Approximate values from a learned model (not first-principles results):

formula & space group & system & functional & remark & result \\
\hline
TiN(001)–MoB$_2$(01$\bar{1}$2) interface & - & - & ML-r²SCAN+rVV10 & this method failed a lab check & W$_{sep}$ 2.34 J/m^2 \\
ZnCN2 & I-42d & interstitial Be & an ML model of the study of a defect (r²SCAN, against HSE06's band edges, with one trapped carrier's self-interaction removed) & further charges may be stable & defect formation energy at mid-gap under the most favorable growth conditions 2.70 eV \\